Learned estimates of DFT results for materials that may not exist:

Within ML-DFT-r2SCAN, Sc₈GeN₃ in R3̄m, #166 is found to have an electron-phonon resistivity at 300 K of 49 uOhm cm.
CaAs₂ in Pna2₁, #33 was studied in ML-DFT-r2SCAN, where its static dielectric constant ε0 equals 15.2.
Cd₂TiO₄ in Fd3̄m, #227 was studied in ML-DFT-r2SCAN, where its formation energy from the elements equals -2.11 eV atom⁻¹.
Ca₂LaMg₂ in Cmcm, #63 was studied in ML-DFT-r2SCAN, where its electron-phonon resistivity at 300 K equals 65 uOhm cm.
Within ML-HSE06 + spin-orbit coupling, In0.5625Al0.4375P/ZnSe on InAs(001) (remark: this method failed a lab check) is found to have an electron barrier from In₀.₅₆₂₅Al₀.₄₃₇₅P into ZnSe of -0.20 eV.
Within ML-DFT-r2SCAN, a LaNi₃/c-BN(001) Schottky junction is found to have an interfacial energy of 3.04 J/m².
An oxygen interstitial defect in zinc-blende indium nitride was studied in an ML model of the study of a defect (r2SCAN, against HSE06's band edges) (remark: further charges may be stable), where its defect formation energy (DFE) with EF at the center of the band gap, under defect-favoring growth conditions equals 2.45 eV.
NbSF₃ in P2₁2₁2₁, #19 was studied in ML-DFT-r2SCAN, where its electron band mass equals 5.8 m0.